Properties predicted by machine learning for materials that may not exist (not simulated directly)

- SnRhF6 [C2/m]: ML-r²SCAN+rVV10 average electron effective mass 2.7 m₀
- ScPt/AlGaN2(000-1): ML-r²SCAN with HSE06 band edges (remark: this method failed a lab check) Φ_Bn 1.7 eV
- SnBaSi3O9 [P-6c2, #188], H interstitial (H_{i}), in the growth environment that most promotes this defect: ML-r²SCAN with HSE06 band edges (remark: further charges may be stable) ΔH_f (E_F = E_VBM + E_g/2) 0.9 eV
- Sn [I41/amd, #141], W at infinite dilution: ML-r²SCAN solution energy E_sol (elemental solute reference) 3.1 eV